# Properties predicted by machine learning for materials that may not exist (not simulated directly)

[ML-HSE] Fr2Mg2(TeO4)3 (P2_13): ε(0) = 9.1
[ML-r²SCAN] Ca2Ga(CN2)2N (P2_1/m): ε(0) = 11.7
[ML-r²SCAN and r²SCAN+rVV10] ordered Sn0.5Ge0.5AuS2 (I222): ε(0) = 12.8
[ML-r²SCAN] Ba3WO6 (Cmc2_1): ε(0) = 14.0
[ML-HSE] ZnW3O6 (Cmmm): ε(0) = 18.0
[ML-r²SCAN] C6H10O3 (P32): ε(0) = 3.62
[ML-r²SCAN and r²SCAN+rVV10] AgInGeSe4 (I-4): ε(0) = 10.4
[ML-HSE] langbeinite-type Na2Mg2(SO4)3: ε(0) = 6.9
[ML-r²SCAN] Li3Sr2F7 (I4/mmm): ε(0) = 12.8
[ML-r²SCAN] Pm32PN31 (Cm): ε(0) = 103
[ML-r²SCAN] B3AsO6 (C2): ε(0) = 8.6
[ML-r²SCAN and r²SCAN+rVV10] Rb3BS3 (C2/m): ε(0) = 6.53
[ML-r²SCANh] CaAs2O6 (R3): ε(0) = 10.2
[ML-r²SCANh] Gd2CaO4 (C2/m): ε(0) = 18.4
[ML-r²SCAN] C15H13ClN4O4 (P-1): ε(0) = 4.36
[ML-r²SCAN+rVV10] SrHgSiS4 (Pnn2): ε(0) = 13.6
[ML-r²SCAN and r²SCAN+rVV10] Rb2TeBr6 (P21/c): ε(0) = 7.2
[ML-r²SCAN and HSE06] CuHAsO4 (R-3): ε(0) = 5.48
[ML-r²SCAN] CaCrO4 (Cmcm): ε(0) = 7.4
[ML-r²SCAN and r²SCAN+rVV10] ordered Mg0.25Zn0.75Te (Pmn2_1): ε(0) = 9.3
[ML-r²SCAN] Dy2Ge2O5 (P2_1/c): ε(0) = 15.3
[ML-r²SCAN] NdSc(TbO3)2 (R-3): ε(0) = 27.1
[ML-r²SCAN] Sr2ScGeBO7 (P2_1): ε(0) = 10.8
[ML-r²SCAN+rVV10] Bi2PH2Ru2F17 (P6_3/mmc): ε(0) = 10.0